Approximate values from a learned model (not simulated directly)

When a Ba0.5Pb0.5HfO3/NaTaO3 heterostructure, strained to SrHf0.5Sn0.5O3 (001) is calculated with an ML model of a dielectric-dependent hybrid + SOC (remark: this method failed a lab check), the electron barrier from the first layer into the second is -0.82 eV.
When KTaO3/SrSnO3 on K0.5Ag0.5NbO3(001) is calculated with an ML model of a dielectric-dependent hybrid + SOC (remark: this method failed a lab check), the electron barrier from the first layer into the second is 0.33 eV.
We ran an ML model of a dielectric-dependent hybrid + SOC on β-Al0.5In0.25Ga1.25O3/β-Sc2Te3 on β-Al0.75In0.5Ga0.75O3(010) (remark: this method failed a lab check) and found that its electron barrier from the first layer into the second is -0.45 eV.
We ran an ML model of a dielectric-dependent hybrid + SOC on a Ba0.5Sr0.5Sn0.5Ti0.5O3/KTaO3 heterostructure, strained to Sr0.5Pb0.5HfO3 (001) (remark: this method failed a lab check) and found that its electron barrier from the first layer into the second is -1.05 eV.